Machine-learning estimates for materials that may not exist (not calculations).

With ML-r²SCAN, we obtain for ScHf3Nb8 (R3m) a localized surface plasmon resonance quality factor −ε1/ε2 at 633 nm of 0.09. With ML-r²SCAN, we obtain for Sn4ZnIr3La2 (P-4m2, tetragonal) a localized surface plasmon resonance quality factor −ε1/ε2 at 633 nm of 0.12. Calculations on Ca8Mg2Fe (Imm2) with ML-r²SCAN yield a localized surface plasmon resonance quality factor −ε1/ε2 at 633 nm of 1.15. With ML-r²SCAN, we obtain for Pt12V5Ti2Ta5 (Immm, orthorhombic) a localized surface plasmon resonance quality factor −ε1/ε2 at 633 nm of 0.04. Calculations on Sr2Au2Ir (C2/m) with ML-r²SCAN yield a localized surface plasmon resonance quality factor −ε1/ε2 at 633 nm of 0.04. Calculations on La3Hf4N3 (R3) with ML-r²SCAN yield a localized surface plasmon resonance quality factor −ε1/ε2 at 633 nm of 0.08. Calculations on Al5Cu2Zr5 (C2/m, monoclinic) with ML-r²SCAN yield a localized surface plasmon resonance quality factor −ε1/ε2 at 633 nm of 0.02. Calculations on Nb18N19 (P-4m2, tetragonal) with ML-r²SCAN yield a localized surface plasmon resonance quality factor −ε1/ε2 at 633 nm of 0.40. With ML-r²SCAN, we obtain for Ni4Tc4LaCa7N8 (Pmmm, orthorhombic) a localized surface plasmon resonance quality factor −ε1/ε2 at 633 nm of 0.15. With ML-r²SCAN+rVV10, we obtain for Sn3S2Se (P-3m1, trigonal) a localized surface plasmon resonance quality factor −ε1/ε2 at 633 nm of 0.00. With ML-r²SCAN, we obtain for CdSrNi4 (F-43m) a localized surface plasmon resonance quality factor −ε1/ε2 at 633 nm of 0.48. Calculations on Li4Y2AlGa3 (P21/m) with ML-r²SCAN+rVV10 yield a localized surface plasmon resonance quality factor −ε1/ε2 at 633 nm of 0.15. With ML-r²SCAN, we obtain for Ir2Ga3Cu4 (P2/m, monoclinic) a localized surface plasmon resonance quality factor −ε1/ε2 at 633 nm of 0.21. With ML-r²SCAN, we obtain for AuMgMn (P63/mmc, hexagonal) a localized surface plasmon resonance quality factor −ε1/ε2 at 633 nm of 0.51. With ML-r²SCAN, we obtain for As3Co7In2 (P2/m, monoclinic) a localized surface plasmon resonance quality factor −ε1/ε2 at 633 nm of 0.08. Calculations on V8CN7 (Fm-3m, cubic) with ML-r²SCAN yield a localized surface plasmon resonance quality factor −ε1/ε2 at 633 nm of 0.57.